ML-r²SCAN+rVV10 with HSE06 band edges gives the ScN (100)/SiC (100) (F4̄3m) interface an Ev(ScN) - Ev(SiC) of 0.67 eV. ML-r²SCAN+rVV10 with HSE06 band edges gives the AlInN₂ (100) [wurtzite (11-20)]/Si (110) interface, lattice match 3 an Ev(AlInN₂) - Ev(Si) of -1.49 eV. ML-r²SCAN+rVV10 with HSE06 band edges gives the hexagonal BN (0001)/Y₆WO₁₂ (011̄2) interface an Ev(BN) - Ev(Y₆WO₁₂) of 0.29 eV. ML-r²SCAN+rVV10 with HSE06 band edges gives P-4m2 AlInAs2(112) [zincblende (110)] on R-3m Sb2Te2Se(0001) an Ev(AlInAs₂) - Ev(Sb₂Te₂Se) of -0.29 eV. ML-r²SCAN+rVV10 with HSE06 band edges gives the LiF (100)/CaSb₂O₆ (101̄2) interface an Ev(LiF) - Ev(CaSb₂O₆) of -1.76 eV. ML-r²SCAN+rVV10 with HSE06 band edges predicts that P-3m1 La2O2Se(0001) on Fd-3m Ge(111), fit 2 has an Ev(La₂O₂Se) - Ev(Ge) of -1.78 eV. ML-r²SCAN+rVV10 with HSE06 band edges gives the BiFeO₃ (112̄0)/BaBiO₃ (201̄) interface an Ev(BiFeO₃) - Ev(BaBiO₃) of -1.38 eV. ML-r²SCAN+rVV10 with HSE06 band edges gives the monoclinic Al₂O₃ (100)/SrNiF₆ (101̄0) interface an Ev(Al₂O₃) - Ev(SrNiF₆) of 2.43 eV. ML-r²SCAN+rVV10 with HSE06 band edges predicts that the Bi₂SiO₅ (100)/TmN (100) interface (remark: 4f levels left out) has an Ev(Bi₂SiO₅) - Ev(TmN) of -2.14 eV. ML-r²SCAN+rVV10 with HSE06 band edges gives the CaF₂ (111)/Li₂S (110) interface, lattice match 3 an Ev(CaF₂) - Ev(Li₂S) of -4.28 eV. ML-r²SCAN+rVV10 with HSE06 band edges predicts that the InGaAs₂ (100) [zincblende (110)]/cubic CdS (110) interface has an Ev(InGaAs₂) - Ev(CdS) of 1.52 eV. ML-r²SCAN+rVV10 with HSE06 band edges predicts that the CaSO₄ (010)/Ge (111) interface has an Ev(CaSO₄) - Ev(Ge) of -4.31 eV. ML-r²SCAN+rVV10 with HSE06 band edges predicts that the Ba₂TiO₄ (001)/BaNiF₆ (112̄0) interface has an Ev(Ba₂TiO₄) - Ev(BaNiF₆) of 2.88 eV. ML-r²SCAN+rVV10 with HSE06 band edges predicts that the GaGeTe (0001)/Si (111) interface has an Ev(GaGeTe) - Ev(Si) of 0.33 eV. ML-r²SCAN+rVV10 with HSE06 band edges predicts that the BaH₂ (100)/Pd₃P₂S₈ (0001) interface has an Ev(BaH₂) - Ev(Pd₃P₂S₈) of 1.31 eV. ML-r²SCAN+rVV10 with HSE06 band edges predicts that the MgO (100)/SnSe (010) (Cmcm) interface, lattice match 2 has an Ev(MgO) - Ev(SnSe) of -2.06 eV.